A fitted model's guesses for real and hypothetical materials (not simulated directly):

ML-r2SCAN meta-GGA predicts that a dilute solid solution of aluminum in fcc Mg has a heat of solution from its element of -0.05 eV. ML-r2SCAN meta-GGA predicts that a dilute Ga solute in Rh (Fm-3m) has a heat of solution from its element of -1.23 eV. ML-r2SCAN meta-GGA predicts that a dilute solid solution of arsenic in Al has a heat of solution from its element of 0.78 eV. ML-r2SCAN meta-GGA gives a dilute P solute in Nb (Im-3m) a heat of solution from its element of -1.41 eV.